Sc2HfIr3 (P4/mmm) was studied in ML-DFT (r2SCAN), where its smallest principal plasma frequency equals 3.13 eV. Zr3Re3OsBe2 (P4322) was studied in ML-DFT (r2SCAN), where its smallest principal plasma frequency equals 2.57 eV. Within ML-DFT (r2SCAN), La₁₉In₇Ga₄Bi₂₈C₂₁ (I4/mmm, tetragonal) is found to have a smallest principal plasma frequency of 0.80 eV. Within ML-DFT (r2SCAN), Th₂Pd₃Si₅ (Ibam, orthorhombic) is found to have a smallest principal plasma frequency of 2.26 eV. Within ML-DFT (r2SCAN), NbWRuSr (I4̄m2, tetragonal) is found to have a smallest principal plasma frequency of 1.44 eV. Ca3Cu8Al (R3c) was studied in ML-DFT (r2SCAN), where its smallest principal plasma frequency equals 3.55 eV. Within ML-DFT (r2SCAN), Ca₂NiPt₄As₃ (P4̄m2, tetragonal) is found to have a smallest principal plasma frequency of 2.56 eV. ScAuPt (P-6m2) was studied in ML-DFT (r2SCAN), where its smallest principal plasma frequency equals 4.44 eV. Sc₃Te₄ (I4/mmm, tetragonal) was studied in ML-r²SCAN+rVV10, where its smallest principal plasma frequency equals 2.29 eV. Within ML-DFT (r2SCAN), NbFe₃SnPt₃ (C2, monoclinic) is found to have a smallest principal plasma frequency of 2.54 eV. Within ML-DFT (r2SCAN), Co2Sn3W (P4/mmm) is found to have a smallest principal plasma frequency of 2.30 eV. Within ML-DFT (r2SCAN), YRhZn₁₁ (C2/m, monoclinic) is found to have a smallest principal plasma frequency of 3.97 eV. NbCu₂Zn (P4/mmm, tetragonal) was studied in ML-DFT (r2SCAN), where its smallest principal plasma frequency equals 5.75 eV. InSiPd₉PbAu₆ (Pnma, orthorhombic) was studied in ML-DFT (r2SCAN), where its smallest principal plasma frequency equals 3.54 eV. Ca₃Y₄Mg₂AgO₄ (P2₁, monoclinic) was studied in ML-DFT (r2SCAN), where its smallest principal plasma frequency equals 1.08 eV. Within ML-DFT (r2SCAN), CeRu₂As₂ (I4/mmm, tetragonal) is found to have a smallest principal plasma frequency of 2.60 eV. Within ML-DFT (r2SCAN), Sr₂₅Cu₈Ag₁₂Au₅ (P3, trigonal) is found to have a smallest principal plasma frequency of 1.78 eV. Within ML-r²SCAN+rVV10, Ba₂CuZn (P6₃/mmc, hexagonal) is found to have a smallest principal plasma frequency of 2.88 eV. La4Mg6Zn5In6Fe2 (P4/mmm) was studied in ML-DFT (r2SCAN), where its smallest principal plasma frequency equals 1.78 eV. NdCuSb (P6₃/mmc, hexagonal) was studied in ML-DFT (r2SCAN), where its smallest principal plasma frequency equals 1.28 eV. Within ML-DFT (r2SCAN), Mg₆GaSn₃Pb₁₄ (Cmmm, orthorhombic) is found to have a smallest principal plasma frequency of 4.66 eV. AlRh₆Si₄ (P6̄m2, hexagonal) was studied in ML-DFT (r2SCAN), where its smallest principal plasma frequency equals 2.94 eV. BaAgB₄Sn₂ (P6̄m2, hexagonal) was studied in ML-DFT (r2SCAN), where its smallest principal plasma frequency equals 1.90 eV. Within ML-DFT (r2SCAN), Ba₃In₄Au₄ (P6/mmm, hexagonal) is found to have a smallest principal plasma frequency of 3.24 eV. La₅Ir₂Zn (I4/mcm, tetragonal) was studied in ML-DFT (r2SCAN), where its smallest principal plasma frequency equals 2.27 eV. Within ML-DFT (r2SCAN), NiZnSn₂ (Pmma, orthorhombic) is found to have a smallest principal plasma frequency of 4.71 eV. Within ML-DFT (r2SCAN), Sc₃Rh₃Sn (R3̄m, rhombohedral) is found to have a smallest principal plasma frequency of 3.25 eV. Within ML-DFT (r2SCAN), Pt₃Sb (I4̄, tetragonal) is found to have a smallest principal plasma frequency of 2.00 eV. RhZn₂Y₆ (P6̄2m, hexagonal) was studied in ML-DFT (r2SCAN), where its smallest principal plasma frequency equals 1.60 eV. Ag₆Hg (C2/m, monoclinic) was studied in ML-DFT (r2SCAN), where its smallest principal plasma frequency equals 7.79 eV. VTiAs₄ (C2/m, monoclinic) was studied in ML-DFT (r2SCAN), where its smallest principal plasma frequency equals 2.02 eV. Within ML-DFT (r2SCAN), CrFe₅Al₆ (Cmmm, orthorhombic) is found to have a smallest principal plasma frequency of 2.24 eV.